Crystal & Space group & Functional & m*_DOS (electrons) [m₀] \\
\hline
C₁₁H₁₂O₅N₂ & P1, triclinic & ML-r2SCAN+rVV10 & 6.4 \\